ML-DFT-r2SCAN predicts that monoclinic Dy3N2OZr6 (C2/m) has a compression modulus of 110 GPa.
ML-r2SCAN+rVV10 with HSE06 band edges gives Ga2O3 (100) [C2/m] on a Ge (110) [Fd-3m] substrate an E_v(film) - E_v(substrate) of -3.46 eV.
ML-DFT-r2SCAN predicts that the tetragonal Ga11Sr (101) surface (I41/amd) has a workfunction of 3.92 eV.
ML-DFT-PBEsol predicts that the orthorhombic Fe2MoSb2Se2V (010) surface (Pmna) has a workfunction of 4.73 eV.
ML-r2SCAN with HSE06 band edges predicts that the interface between NiAs and GaN (10-10) (remark: this method failed a lab check) has an E_c − E_F at the interface of 1.11 eV.
ML-DFT-r2SCAN predicts that the monoclinic La2Na3O24W6Y (110) surface (C2/m) has a specific surface energy of 0.64 J/m².
ML-r2SCAN+rVV10 gives double perovskite Ba2CdO6Te a predicted energy band gap of 1.73 eV.
ML-DFT-r2SCAN gives rhombohedral Be4HgSe5 (R3m) a shear modulus G of 37.2 GPa.
ML-DFT-r2SCAN predicts that tetragonal PdRh2Ta (I4/mmm) has a formation energy of -0.53 eV/atom.
ML-DFT-r2SCAN gives the tetragonal InSn2Y5 (001) surface (I4/mcm) a workfunction of 3.67 eV.
ML-r2SCAN+U gives the cubic NaNbS6Sb2 (100) surface (Pa-3) an E_vac − E_VBM of 5.74 eV.
ML-r2SCAN+rVV10 with HSE06 band edges predicts that Ba3MgNb2O9 (10-12) [P-3m1] on an YScO3 (001) [Pnma] substrate has an E_v(film) - E_v(substrate) of -0.69 eV.